{"compound": "AuNpS2O8", "space_group": "No. 2", "method": "ML-r2SCAN meta-GGA", "shear wave velocity [km/s]": 1.93}
{"compound": "Ir3Fe12Ga2VTi17", "space_group": "No. 156", "method": "ML-r2SCAN meta-GGA", "shear wave velocity [km/s]": 3.41}
{"compound": "YMg2Al", "space_group": "Pmmm", "method": "ML-r2SCAN meta-GGA", "shear wave velocity [km/s]": 3.32}
{"compound": "CoNiN", "space_group": "No. 72", "method": "ML-r2SCAN meta-GGA", "shear wave velocity [km/s]": 3.14}
{"compound": "Zr2N2Te", "space_group": "No. 164", "method": "ML-r2SCAN meta-GGA", "shear wave velocity [km/s]": 3.27}
{"compound": "SnSc12P13", "space_group": "No. 5", "method": "ML-r2SCAN meta-GGA", "shear wave velocity [km/s]": 4.13}
{"compound": "PdCo2MnO", "space_group": "No. 123", "method": "ML-r2SCAN meta-GGA", "shear wave velocity [km/s]": 2.88}
{"compound": "Sn2PdSrGe", "space_group": "No. 107", "method": "ML-r2SCAN meta-GGA", "shear wave velocity [km/s]": 2.00}